Estimated by a model fitted to DFT

According to ML-hybrid DFT (HSE06), a niobium-on-gallium substitution paired with interstitial potassium in zinc-blende GaAs (remark: shallow levels aren't counted) has a transition level above valence band (+3/+2) of 0.11 eV.

At the ML-predicted hybrid DFT (HSE06) level, a tin-on-copper substitution paired with a tantalum-on-copper substitution in cuprite (Cu2O) (remark: shallow levels aren't counted) shows a transition level above valence band (+2/+1) of 0.66 eV.

At the estimated hybrid DFT (HSE06) level, Na on Zr's site next to Y on Zr's site in monoclinic ZrO2 (space group P21/c) (remark: shallow levels aren't counted) shows a transition level above valence band (-1/-2) of 1.11 eV.

According to ML-predicted hybrid DFT (HSE06), an oxygen-site vacancy paired with interstitial nitrogen in monoclinic HfO2 (remark: shallow levels aren't counted) has a transition level above valence band (+1/-1) of 3.05 eV.

At the ML-hybrid DFT (HSE06) level, a hafnium-on-aluminum substitution paired with a potassium-on-aluminum substitution in theta-Al2O3 (remark: shallow levels aren't counted) shows a transition level above valence band (+1/0) of 1.33 eV.

At the estimated hybrid DFT (HSE06) level, a carbon-on-silicon substitution paired with interstitial vanadium in α-quartz SiO2 (space group P3221) (remark: shallow levels aren't counted) shows a transition level above valence band (+1/0) of 5.01 eV.

According to ML-predicted hybrid DFT (HSE06), a nitrogen-on-oxygen substitution paired with a nitrogen-on-oxygen substitution in wurtzite BeO (space group P63mc) (remark: shallow levels aren't counted) has a transition level above valence band (+2/+1) of 1.52 eV.

At the ML-hybrid DFT (HSE06) level, an indium-on-zinc substitution paired with interstitial manganese in B4 ZnO (remark: shallow levels aren't counted) shows a transition level above valence band (+1/0) of 2.48 eV.

According to estimated hybrid DFT (HSE06), a cadmium-on-strontium substitution paired with a nitrogen-on-oxygen substitution in antiferrodistortive SrTiO3 (remark: shallow levels aren't counted) has a transition level above valence band (+2/-1) of 1.68 eV.

According to ML-estimated hybrid DFT (HSE06), Ag on Ga's site next to Al on Ga's site in beta-Ga2O3 (space group C2/m) (remark: shallow levels aren't counted) has a transition level above valence band (0/-1) of 1.51 eV.

At the estimated hybrid DFT (HSE06) level, interstitial cobalt paired with interstitial lithium in diamond cubic Si (remark: shallow levels aren't counted) shows a transition level above valence band (+1/0) of 1 eV.

According to ML-predicted hybrid DFT (HSE06), a cadmium-on-tungsten substitution paired with an yttrium-on-tungsten substitution in 2H-WS2 (remark: shallow levels aren't counted) has a transition level above valence band (-2/-3) of 1.38 eV.

At the ML-predicted hybrid DFT (HSE06) level, an aluminum-on-hafnium substitution paired with a sodium-on-hafnium substitution in ordered Hf0.5Zr0.5O2 (space group Pc) (an ordered alloy) (remark: shallow levels aren't counted) shows a transition level above valence band (-2/-4) of 2.04 eV.

At the ML-estimated hybrid DFT (HSE06) level, an arsenic-on-nitrogen substitution paired with a tellurium-on-nitrogen substitution in wurtzite GaN (space group P63mc) (remark: shallow levels aren't counted) shows a transition level above valence band (+2/+1) of 0.54 eV.

According to ML-estimated hybrid DFT (HSE06), B on Mo's site next to interstitial C in 2H-MoS2 (space group P63/mmc) (remark: shallow levels aren't counted) has a transition level above valence band (0/-1) of 0.22 eV.

At the ML-estimated hybrid DFT (HSE06) level, a zinc-on-tin substitution paired with interstitial lithium in rutile SnO2 (remark: shallow levels aren't counted) shows a transition level above valence band (+1/0) of 0.52 eV.

According to ML-estimated hybrid DFT (HSE06), a molybdenum-on-gallium substitution paired with a silicon-on-gallium substitution in CuAu-I ordered In0.5Ga0.5As (an ordered alloy) (remark: shallow levels aren't counted) has a transition level above valence band (+2/+1) of 0.24 eV.

According to estimated hybrid DFT (HSE06), a tantalum-on-aluminum substitution paired with a zirconium-on-aluminum substitution in wurtzite AlN (remark: shallow levels aren't counted) has a transition level above valence band (0/-1) of 4.92 eV.

According to ML-predicted hybrid DFT (HSE06), a phosphorus-on-selenium substitution paired with a scandium-on-tungsten substitution in 2H-WSe2 (space group P63/mmc) (remark: shallow levels aren't counted) has a transition level above valence band (-1/-2) of 0.86 eV.

At the estimated hybrid DFT (HSE06) level, a phosphorus-on-silicon substitution paired with a sulfur-on-carbon substitution in 3C-SiC (space group F-43m) (remark: shallow levels aren't counted) shows a transition level above valence band (+2/+1) of 1.59 eV.

At the ML-predicted hybrid DFT (HSE06) level, As on Hf's site next to La on Si's site in HfSiO4 (space group I41/amd) (remark: shallow levels aren't counted) shows a transition level above valence band (+3/+2) of 0.02 eV.

At the ML-hybrid DFT (HSE06) level, substitutional tin paired with interstitial nickel in C (space group Fd-3m) (remark: shallow levels aren't counted) shows a transition level above valence band (0/-1) of 4.18 eV.

According to ML-estimated hybrid DFT (HSE06), O on N's site next to P on B's site in BN (space group F-43m) (remark: shallow levels aren't counted) has a transition level above valence band (+1/-1) of 4.8 eV.

At the ML-estimated hybrid DFT (HSE06) level, a beryllium-on-indium substitution paired with a silicon-on-oxygen substitution in bixbyite In2O3 (space group Ia-3) (remark: shallow levels aren't counted) shows a transition level above valence band (+5/+3) of 1.73 eV.